Surrogate-model predictions

compound	case	functional	remark	result
anatase (TiO2)	C on O's site next to P on Ti's site	ML-HSE06	shallow levels aren't counted	ε(+5/+3) referenced to the valence band edge 2.92 eV
beta-Ga2O3	As occupying one O site next to a single Ga interstitial	estimated HSE06	shallow levels aren't counted	transition level for +6/+4 relative to the VBM 1 eV